ML estimates for possibly hypothetical materials

[ML-r2SCAN] Sr2Mg2Ta2Ti2Ir4Ru [R-3m]: formation energy with spin-orbit coupling = -0.54 eV/atom
[ML-r²SCAN+rVV10] Pm-3m Sc3InN(100) on F-43m GaAs(110): shortest distance across = 2.61 Å
[ML-HSE06] Eu2O3 [P-3m1]: predicted band gap with spin-orbit coupling = 3.07 eV
[ML-r²SCAN shifted to the HSE06 gap] CsNa₇Mo₂O₇ [P2₁/c, monoclinic]: birefringence at 589 nm = 0.086